Estimated by a model fitted to DFT

[ML-r2SCAN+rVV10] hexagonal TaB2 (10-11) covered by hexagonal Sr (0001): interfacial work of separation = 1.85 J/m²
[ML-r2SCAN+rVV10] rhombohedral KBrO3 (11-20) covered by β-Co (110) (remark: this method failed a lab check: work of separation): interfacial work of separation = 3.07 J/m²
[ML-r2SCAN+rVV10] orthorhombic Ca2Si (001) covered by ferroelectric orthorhombic HfO2 (110): interfacial work of separation = 2.04 J/m²
[ML-r2SCAN+rVV10] tetragonal SnF4 (001) covered by cubic YPt3 (111) (remark: this method failed a lab check: work of separation): interfacial work of separation = 0.93 J/m²
[ML-r2SCAN+rVV10] Rh (111)/SrF2 (110) (remark: this method failed a lab check: a work of adhesion's change between two substrates): interfacial work of separation = 0.56 J/m²
[ML-r2SCAN+rVV10] R-3m RbSmO2(10-11) on R-3m MgAl2Se4(0001): interfacial work of separation = 0.23 J/m²
[ML-r2SCAN+rVV10] rhombohedral RbLaS2 (10-11) covered by cubic Co2MnSi (110) (remark: this method failed a lab check: work of separation): interfacial work of separation = 0.85 J/m²
[ML-r2SCAN+rVV10] Pnma PdSi(101) on P-3m1 Sc2C(10-10): interfacial work of separation = 2.16 J/m²
[ML-r2SCAN+rVV10] trigonal SrMg2N2 (0001) covered by orthorhombic NaAlF4 (010): interfacial work of separation = 0.31 J/m²
[ML-r2SCAN+rVV10] cubic GaAs (111)B covered by cubic Mg2Ge (111): interfacial work of separation = 1.22 J/m²
[ML-r2SCAN+rVV10] t-ZrO2 (100) covered by cubic Bi4Si3O12 (110): interfacial work of separation = 1.41 J/m²
[ML-r2SCAN+rVV10] rhombohedral Ti2O3 (11-20) covered by B1 NdSb (100): interfacial work of separation = 1.31 J/m²